Surrogate-model predictions

* Fm-3m calcium fluoride (111) on top of Pnma Ca3SiO(110): ML-estimated r²SCAN+rVV10 work of separation per unit area 0.64 J m-2
* Fm-3m thorium(111) on top of P6_3/mmc chromium antimonide (0001): ML-estimated r²SCAN+rVV10 work of separation per unit area 2.46 J m-2